According to ML-DFT-r2SCAN, a-Si0.65Al0.16Sr0.12Y0.07Ox (remark: a learned potential made the glass) has a formation energy E_f of -3.08 eV per atom.

According to ML-r²SCAN+D3, a-As0.6Te0.29Ga0.11 (remark: a learned potential made the glass) has a formation energy E_f of 0.02 eV per atom.

According to ML-r²SCAN+D3, amorphous Ge12Ga20Te35Se33 (remark: a learned potential made the glass) has a formation energy E_f of -0.24 eV per atom.

At the ML-DFT-r2SCAN level, amorphous gallium tantalum oxynitride (Ga0.95Ta0.05O1.226N0.216) (remark: a learned potential made the glass) shows a formation energy E_f of -2.04 eV per atom.

According to ML-DFT-r2SCAN, a-Si0.95Sc0.05Ox (remark: a learned potential made the glass) has a formation energy E_f of -2.95 eV per atom.

According to ML-DFT-r2SCAN, a-Si0.65Sc0.24Mg0.11Ox (remark: a learned potential made the glass) has a formation energy E_f of -3.08 eV per atom.

At the ML-DFT-r2SCAN level, amorphous La47Si46Ti7 oxide (remark: a learned potential made the glass) shows a formation energy E_f of -3.37 eV per atom.

At the ML-DFT-r2SCAN level, amorphous silicon lanthanum aluminum oxynitride (Si0.46La0.32Al0.22O1.483N0.165) (remark: a learned potential made the glass) shows a formation energy E_f of -3.05 eV per atom.

At the ML-DFT-r2SCAN level, amorphous Si88Ti12 oxide (remark: a learned potential made the glass) shows a formation energy E_f of -2.94 eV per atom.

According to ML-r²SCAN+D3, a-Se0.59As0.27Ga0.14 (remark: a learned potential made the glass) has a formation energy E_f of -0.21 eV per atom.

At the ML-DFT-r2SCAN level, amorphous La67As33 oxide (remark: a learned potential made the glass) shows a formation energy E_f of -3.10 eV per atom.

According to ML-DFT-r2SCAN, amorphous As oxynitride with 40% N (remark: a learned potential made the glass) has a formation energy E_f of -1.12 eV per atom.